Within ML-HSE06, the (-312) surface of triclinic Ba₉Zr₆Bi₄S₂₇ in P1, No. 1 (from the bulk band edges) is found to have an ionization potential of 5.48 eV. Ti3Cu4 on AlGaN2(0001) was studied in ML-r2SCAN, where its interface energy equals -0.37 J/m².